crystal  space group  method  spin polarization of the current [%]
tetragonal Y₅FeGeC₅  P4₂/nnm  ML-r²SCAN  1
MnNiMg2  P4/mmm  ML-r²SCAN  50
orthorhombic Co₅Mn  Amm2  ML-r²SCAN  65
tetragonal Co₂MnAl  P4/mmm  ML-r²SCAN  38
rhombohedral Ba₁₅Ir₉Pd₁₀Rh₆  R3m  ML-r²SCAN  8
Ir2MnAl  P4/mmm  ML-r²SCAN  7
Hf3Co2Rh  P4/mmm  ML-r²SCAN  33
monoclinic Y₈Cu₂Au  C2/m  ML-r²SCAN  7
tetragonal Mo₈Hf  I4/mmm  ML-r²SCAN  -5
tetragonal Fe₃Ru₄Ge  I4₁/amd  ML-r²SCAN  19
rhombohedral Mg₄Mn₃Si₁₂B₁₀P₁₇  R3̄m  ML-r²SCAN  -13
tetragonal Ru₁₂GaGe₃  P4/mmm  ML-r²SCAN  8